Machine-learning estimates, not calculations

surrogate r²SCAN+rVV10 gives orthorhombic CoGe2(110) grown on tetragonal AgGaS2(101) (remark: this method failed a lab check: work of separation) an ideal work of separation of 1.56 J/m². surrogate r²SCAN+rVV10 predicts that hexagonal YGa2(10-11) grown on tetragonal AlInP2(100) [zincblende (110)] (remark: this method failed a lab check: work of separation) has an ideal work of separation of 1.54 J/m². surrogate r²SCAN+rVV10 gives tetragonal ZrSiS(001) grown on orthorhombic Si2CN4(100) (remark: this method failed a lab check: work of separation) an ideal work of separation of 0.48 J/m². surrogate r²SCAN+rVV10 gives hexagonal La(0001) grown on tetragonal LuPO4(110) (remark: this method failed a lab check: work of separation) an ideal work of separation of 1.07 J/m². surrogate r²SCAN+rVV10 predicts that P-1 Ca2V2O7(001) on P2/c LuTaO4(010) has an ideal work of separation of 0.79 J/m². surrogate r²SCAN+rVV10 predicts that tetragonal CuAl2(110) grown on hexagonal Co(0001) has an ideal work of separation of 3.69 J/m². surrogate r²SCAN+rVV10 predicts that Pm-3m LaPd3(110) on Pnma LaLuO3(100) (remark: this method failed a lab check: work of separation) has an ideal work of separation of 1.98 J/m². surrogate r²SCAN+rVV10 gives GeO2(100) (rutile structure) covered by Zn(0001) (remark: this method failed a lab check: a work of adhesion's change between two substrates) an ideal work of separation of 0.41 J/m². surrogate r²SCAN+rVV10 predicts that cubic Ag(100) grown on tetragonal Mn2Au(001) has an ideal work of separation of 2.22 J/m². surrogate r²SCAN+rVV10 gives tetragonal MoB(001) grown on trigonal Ni2In3(01-11) an ideal work of separation of 2.6 J/m². surrogate r²SCAN+rVV10 predicts that cubic Ti3AlN(100) grown on hexagonal Cr2AlC(0001) has an ideal work of separation of 4.34 J/m². surrogate r²SCAN+rVV10 predicts that cubic Mg2Sn(110) grown on orthorhombic Sc2Te3(001) has an ideal work of separation of 0.6 J/m². surrogate r²SCAN+rVV10 predicts that rhombohedral Ni3S2(10-11) grown on cubic TbMg(110) has an ideal work of separation of 2.66 J/m². surrogate r²SCAN+rVV10 predicts that I-42m Cu2HgSiTe4(001) on I-42d AgGaSe2(101) has an ideal work of separation of 0.46 J/m². surrogate r²SCAN+rVV10 gives I41md NbP(001) on Fm-3m Co2FeAl(100) an ideal work of separation of 4.39 J/m². surrogate r²SCAN+rVV10 gives hexagonal Ti(10-11) grown on cubic Pt(100) an ideal work of separation of 6.92 J/m². surrogate r²SCAN+rVV10 gives tetragonal BaHBr(001) grown on tetragonal RbN3(001) an ideal work of separation of 0.42 J/m². surrogate r²SCAN+rVV10 gives tetragonal ZnSb2O6(100) grown on cubic BaZrO3(100) an ideal work of separation of 1.02 J/m². surrogate r²SCAN+rVV10 predicts that Pm-3m HoTl(100) on Fm-3m HfB12(100) has an ideal work of separation of 3.97 J/m². surrogate r²SCAN+rVV10 gives cubic Mo3Ga(111) grown on trigonal CaZn2P2(0001) (remark: this method failed a lab check: work of separation) an ideal work of separation of 3.17 J/m². surrogate r²SCAN+rVV10 gives cubic ZrC(100) grown on rhombohedral KBiS2(11-20) (remark: this method failed a lab check: work of separation) an ideal work of separation of 0.65 J/m². surrogate r²SCAN+rVV10 gives tetragonal Ni2B(101) grown on tetragonal In(101) an ideal work of separation of 2.67 J/m². surrogate r²SCAN+rVV10 gives tetragonal Sn(100) grown on trigonal GeO2(10-10) (remark: this method failed a lab check: work of separation) an ideal work of separation of 1.6 J/m². surrogate r²SCAN+rVV10 gives Al(111) on VN(110) (rock salt structure) (remark: this method has passed no lab check, and failed one on pairs that react) an ideal work of separation of 2.69 J/m².